Surrogate-model predictions

[surrogate r²SCAN+rVV10] HfGe2(001) on top of TiC(100): work of separation (WoS) = 2.3 J m-2
[surrogate r²SCAN+rVV10] Ir(100) on top of Sn(100): work of separation (WoS) = 3.9 J m-2
[surrogate r²SCAN+rVV10] Im-3m Li(111) on Pm-3m SrMg(111): work of separation (WoS) = 1.1 J m-2
[surrogate r²SCAN+rVV10] LaZn(100) on top of SrHBr(001) (remark: this method failed a lab check: work of separation): work of separation (WoS) = 0.4 J m-2
[surrogate r²SCAN+rVV10] t-ZrO2(101) on top of SbI3(0001): work of separation (WoS) = 0.4 J m-2
[surrogate r²SCAN+rVV10] R-3m Ca2AsI(0001) on R-3m Al4C3(0001): work of separation (WoS) = 0.2 J m-2
[surrogate r²SCAN+rVV10] Nb3Ge(110) on top of CdCN2(01-12) (remark: this method failed a lab check: work of separation): work of separation (WoS) = 2.1 J m-2
[surrogate r²SCAN+rVV10] TiSi2(010) (Fddd) on top of Bi2Ru2O7(111): work of separation (WoS) = 3.2 J m-2
[surrogate r²SCAN+rVV10] ZnGeO3(0001) on top of InF3(0001): work of separation (WoS) = 0.8 J m-2
[surrogate r²SCAN+rVV10] TiW(111) [bcc (111)] on top of BeF2(10-11) (remark: this method failed a lab check: work of separation): work of separation (WoS) = 1.3 J m-2
[surrogate r²SCAN+rVV10] Fm-3m Cu(110) on P3121 Te(10-10) (remark: this method failed a lab check: work of separation): work of separation (WoS) = 1.8 J m-2
[surrogate r²SCAN+rVV10] Y5Si3(0001) on top of Pr2O2Se(0001) (remark: this method failed a lab check: work of separation): work of separation (WoS) = 1.6 J m-2
[surrogate r²SCAN+rVV10] Ni3N(0001) on top of Ta2Se(001): work of separation (WoS) = 1.6 J m-2
[surrogate r²SCAN+rVV10] PtIn2(111) on top of Nb(110): work of separation (WoS) = 2.6 J m-2
[surrogate r²SCAN+rVV10] TiB(101) on top of Cu2HgSiS4(010) (remark: this method failed a lab check: work of separation): work of separation (WoS) = 3.2 J m-2
[surrogate r²SCAN+rVV10] HgIn(01-12) on top of Hf2Te(001): work of separation (WoS) = 1.1 J m-2
[surrogate r²SCAN+rVV10] FeCo(110) on top of Ca2SnO4(010) (remark: this method failed a lab check: work of separation): work of separation (WoS) = 2.7 J m-2
[surrogate r²SCAN+rVV10] LaCuOS(001) on top of CeO2(111): work of separation (WoS) = 1.1 J m-2
[surrogate r²SCAN+rVV10] Cr3C2(101) on top of IrSi(010): work of separation (WoS) = 4 J m-2
[surrogate r²SCAN+rVV10] Ce(001) on BaO(001) (rock salt structure) (remark: this method failed a lab check: a work of adhesion's change between two substrates): interfacial cleavage energy = 1.2 J m-2
[surrogate r²SCAN+rVV10] TmAu(110) on top of VP(10-10): work of separation (WoS) = 2.4 J m-2
[surrogate r²SCAN+rVV10] AuSn4(110) on top of Nb3Se4(10-10): work of separation (WoS) = 1.2 J m-2
[surrogate r²SCAN+rVV10] P6/mmm ScB2(10-11) on Pmn21 Cu2CdSiS4(010) (remark: this method failed a lab check: work of separation): work of separation (WoS) = 1.4 J m-2
[surrogate r²SCAN+rVV10] I4/mmm MoSi2(001) on Fm-3m Al(111): work of separation (WoS) = 2.3 J m-2
[surrogate r²SCAN+rVV10] Cmcm VB(010) on P6/mmm YGa2(10-11): work of separation (WoS) = 3.2 J m-2
[surrogate r²SCAN+rVV10] Li2PdO2(001) on top of Ba2ZnO3(001): work of separation (WoS) = 0.8 J m-2
[surrogate r²SCAN+rVV10] AuZn(110) on top of La2O2Te(103) (remark: this method failed a lab check: work of separation): work of separation (WoS) = 1.1 J m-2
[surrogate r²SCAN+rVV10] TmAu(110) on top of SrCO3(101) (remark: this method failed a lab check: work of separation): work of separation (WoS) = 1.1 J m-2
[surrogate r²SCAN+rVV10] CoAl(110) on top of Cu3Al(100): work of separation (WoS) = 3.8 J m-2
[surrogate r²SCAN+rVV10] Os(0001) on top of SrPd5(0001): work of separation (WoS) = 4.5 J m-2
[surrogate r²SCAN+rVV10] I4/mmm Sr3Ti2O7(001) on I4/mmm XeF2(101): work of separation (WoS) = 0.4 J m-2
[surrogate r²SCAN+rVV10] P6/mmm NdGa2(10-12) on I4/mmm Gd2BiO2(001): work of separation (WoS) = 2.4 J m-2